Predictions of a model fitted to DFT (not first-principles results)

Calculations on SrPt2GaGe [P4/nmm] with ML-r²SCAN yield a 650 nm reflectance of 64.8 %. With ML-r²SCAN + SOC, we obtain for NaYP2O7 [P21/m] a spin-splitting parameter α of the conduction band of 0.0000 eV Å.